Estimates for ideal, clean interfaces

formula & method & interface separation energy [J m⁻²] \\
\hline
P3121 GaAsO4(0001) on P63/mmc Zr2N2S(0001) & ML-estimated r2SCAN+rVV10 & 1.71 \\